Cu(111) on TiSi2(001) (C54 structure) was studied in ML-r²SCAN+rVV10, where its interfacial distance equals 2.1 Å.
the α-MoB-structured WB(110)/Be(0001) interface was studied in ML-r²SCAN+rVV10, where its interfacial distance equals 1.5 Å.
the MnP-structured NiSi(111)/Ag(111) interface was studied in ML-r²SCAN+rVV10, where its interfacial distance equals 1.9 Å.
the Al-terminated 211 MAX-structured Ti<sub>2</sub>AlC(0001)/Au(001) interface was studied in ML-r²SCAN+rVV10, where its interfacial distance equals 1.9 Å.
Within ML-r²SCAN+rVV10, the Ti-terminated Mn5Si3-structured Ti<sub>5</sub>Si<sub>3</sub>(0001)/Ir(001) interface is found to have an interfacial distance of 1.3 Å.
the CuAl2-structured Ni<sub>2</sub>B(101)/Au(001) interface was studied in ML-r²SCAN+rVV10, where its interfacial distance equals 1.7 Å.
Within ML-r²SCAN+rVV10, the Mg-terminated cubic perovskite-structured KMgF<sub>3</sub>(001)/CuAu(101) interface is found to have an interfacial distance of 2.6 Å.
the In<sub>2</sub>O<sub>3</sub>(0001) (corundum type)/Ir(001) interface was studied in ML-r²SCAN+rVV10, where its interfacial distance equals 2.0 Å.
Bi(0001) on Sr-ended SrZrO3(101) (orthorhombic perovskite structure) was studied in ML-r²SCAN+rVV10, where its interfacial distance equals 3.0 Å.
the TiO2-terminated cubic perovskite-structured SrTiO<sub>3</sub>(001)/Nb(110) interface was studied in ML-r²SCAN+rVV10, where its interfacial distance equals 1.6 Å.
Cu(111) on Si-ended RuSi(111) (caesium chloride structure) was studied in ML-r²SCAN+rVV10, where its interfacial distance equals 1.8 Å.
the TaN(001) (rock salt type)/Pt(001) interface was studied in ML-r²SCAN+rVV10, where its interfacial distance equals 2.1 Å.
Within ML-r²SCAN+rVV10, the anti-CdI2-structured Ta<sub>2</sub>C(01−12)/Ni(111) interface is found to have an interfacial distance of 1.8 Å.
Within ML-r²SCAN+rVV10, Tl(0001) on HfSiO4(101) (zircon structure) is found to have an interfacial distance of 2.6 Å.
Within ML-r²SCAN+rVV10, the V-terminated aluminium diboride-structured VB<sub>2</sub>(0001)/Re(0001) interface is found to have an interfacial distance of 2.2 Å.
the sinoite-structured Si<sub>2</sub>N<sub>2</sub>O(110)/Os(0001) interface was studied in ML-r²SCAN+rVV10, where its interfacial distance equals 2.0 Å.
the B-terminated rhenium diboride-structured ReB<sub>2</sub>(0001)/Ni(001) interface was studied in ML-r²SCAN+rVV10, where its interfacial distance equals 1.5 Å.
the orthorhombic perovskite-structured LaScO<sub>3</sub>(001)/La(001) interface was studied in ML-r²SCAN+rVV10, where its interfacial distance equals 1.8 Å.
the wurtzite-structured BeO(11−20)/Tl(0001) interface was studied in ML-r²SCAN+rVV10, where its interfacial distance equals 3.1 Å.
the Ta-terminated TaN(0001) (tungsten carbide type)/Pt(001) interface was studied in ML-r²SCAN+rVV10, where its interfacial distance equals 2.1 Å.
Within ML-r²SCAN+rVV10, the rock salt-structured ZrN(001)/Tl(0001) interface is found to have an interfacial distance of 3.0 Å.
the anti-rutile-structured Ti<sub>2</sub>N(110)/Pt(111) interface was studied in ML-r²SCAN+rVV10, where its interfacial distance equals 1.7 Å.
Sr(001) on Si-ended CoSi(111) (FeSi structure) was studied in ML-r²SCAN+rVV10, where its interfacial distance equals 1.6 Å.
Within ML-r²SCAN+rVV10, the valentinite-structured Sb<sub>2</sub>O<sub>3</sub>(100)/CuPd(110) interface is found to have an interfacial distance of 2.1 Å.
Be(0001) on CeO2(110) (fluorite structure) was studied in ML-r²SCAN+rVV10, where its interfacial distance equals 1.7 Å.
the Hf-terminated aluminium diboride-structured HfB<sub>2</sub>(0001)/CuZn(110) interface was studied in ML-r²SCAN+rVV10, where its interfacial distance equals 2.3 Å.
Within ML-r²SCAN+rVV10, the TaN(11−20) (ε-TaN type)/Li(110) interface is found to have an interfacial distance of 1.5 Å.
the SrO-terminated cubic perovskite-structured SrTiO<sub>3</sub>(001)/Ti(0001) interface was studied in ML-r²SCAN+rVV10, where its interfacial distance equals 2.2 Å.
Within ML-r²SCAN+rVV10, CuAu(101) on LiAlO2(100) (γ-LiAlO2 structure) is found to have an interfacial distance of 2.5 Å.
Within ML-r²SCAN+rVV10, the orthorhombic perovskite-structured SrSnO<sub>3</sub>(001)/Mo(110) interface is found to have an interfacial distance of 1.2 Å.
Within ML-r²SCAN+rVV10, the orthorhombic perovskite-structured LaInO<sub>3</sub>(010)/Li(110) interface is found to have an interfacial distance of 0.9 Å.
the Al-terminated aluminium diboride-structured AlB<sub>2</sub>(0001)/Ru(0001) interface was studied in ML-r²SCAN+rVV10, where its interfacial distance equals 1.9 Å.